Q: What does ML-hybrid DFT (HSE06) give for TlBaF5 (C2/c)?
A: The high-frequency relative permittivity is 2.48.

Task: estimate the ML-DFT (r2SCAN) result for ZnP2 (I4122).
Answer: high-frequency relative permittivity 10.9

Q: What does ML-DFT (r2SCAN) give for Mg4NbVN6 (Ccc2)?
A: The electronic dielectric permittivity ε_el (r2SCAN meta-GGA) is 6.02.

Q: What does ML-DFT (r2SCAN) give for Cs2TiP2 (Ibam)?
A: The electronic dielectric permittivity ε_el (r2SCAN meta-GGA) is 6.83.

Task: estimate the ML-DFT (r2SCAN) result for PbCePa2O8 (I-4m2).
Answer: high-frequency relative permittivity 6.97

Q: What does ML-hybrid DFT (HSE06) give for AgInZrSe3 (P21/c)?
A: The high-frequency relative permittivity is 11.5.

Task: estimate the ML-DFT (r2SCAN) result for KCuGeS3 (C2/c).
Answer: high-frequency relative permittivity 5.50

Task: estimate the ML-hybrid DFT (HSE06) result for K2BaMo2O8 (R-3m).
Answer: high-frequency relative permittivity 2.90

Task: estimate the ML-DFT (r2SCAN) result for Ag2NiVS4 (P-42m).
Answer: high-frequency relative permittivity 7.03

Q: What does ML-hybrid DFT (HSE06) give for LiMnTiO4 (C2/c)?
A: The high-frequency relative permittivity is 4.54.

Task: estimate the ML-DFT (r2SCAN) result for Ba4SiP6S18 (R-3m).
Answer: high-frequency relative permittivity 4.85

Q: What does ML-r2SCAN+U and HSE06 give for C12H19NO3 (Cc)?
A: The high-frequency relative permittivity is 2.46.

Q: What does ML-DFT (r2SCAN) give for SrScAgS3 (Cmcm)?
A: The high-frequency relative permittivity is 6.70.

Q: What does ML-DFT (r2SCAN) give for Sr2Ge (Pnma)?
A: The electronic dielectric permittivity ε_el (r2SCAN meta-GGA) is 12.4.

Task: estimate the ML-DFT (r2SCAN) result for TiPdSn (F-43m).
Answer: electronic dielectric permittivity ε_el (r2SCAN meta-GGA) 22.0

Q: What does ML-r2SCAN+U and HSE06 give for Bi7ScMo6O30 (R-3)?
A: The high-frequency relative permittivity is 4.89.

Q: What does ML-hybrid DFT (HSE06) give for Al2SiTe (I-42d)?
A: The high-frequency relative permittivity is 9.6.

Q: What does ML-hybrid DFT (HSE06) give for GaNO4 (I41/amd)?
A: The high-frequency relative permittivity is 3.05.

Q: What does ML-DFT (r2SCAN) give for Li3LaNd3InS9 (P1)?
A: The electronic dielectric permittivity ε_el (r2SCAN meta-GGA) is 6.27.

Task: estimate the ML-DFT (r2SCAN) result for TlBaVS4 (P-1).
Answer: electronic dielectric permittivity ε_el (r2SCAN meta-GGA) 5.72

Q: What does ML-DFT (r2SCAN) give for LiCo3F10 (Pmma)?
A: The high-frequency relative permittivity is 3.12.

Q: What does ML-hybrid DFT (HSE06) give for YTeO3(NO3) (P-1)?
A: The high-frequency relative permittivity is 3.21.

Task: estimate the ML-r2SCAN and r2SCAN+rVV10 result for CaRaCdP2 (P-3m1).
Answer: high-frequency relative permittivity 8.8

Task: estimate the ML-DFT (r2SCAN) result for C6H2BrF3 (Pc).
Answer: electronic dielectric permittivity ε_el (r2SCAN meta-GGA) 2.75

Task: estimate the ML-DFT (r2SCAN) result for Ag2InAlO4 (Pbcm).
Answer: high-frequency relative permittivity 5.10

Task: estimate the ML-DFT (r2SCAN) result for Cu2WO6 (P21).
Answer: high-frequency relative permittivity 11.4

Q: What does ML-DFT (r2SCAN) give for CaLa2Sm2Al2O10 (R-3c)?
A: The high-frequency relative permittivity is 4.33.

Q: What does ML-r2SCAN and r2SCAN+rVV10 give for Rb2ZnSnSe4 (I-42m)?
A: The high-frequency relative permittivity is 5.10.

Q: What does ML-hybrid DFT (HSE06) give for NaSe2 (I-42d)?
A: The high-frequency relative permittivity is 5.39.

Task: estimate the ML-r2SCAN and r2SCAN+rVV10 result for Ba3Te2S (P-3m1).
Answer: high-frequency relative permittivity 5.11

Task: estimate the ML-DFT (r2SCAN) result for CsSrInS3 (I4/mmm).
Answer: high-frequency relative permittivity 4.31

Task: estimate the ML-DFT (r2SCAN) result for ZnAlPS (P3m1).
Answer: electronic dielectric permittivity ε_el (r2SCAN meta-GGA) 6.38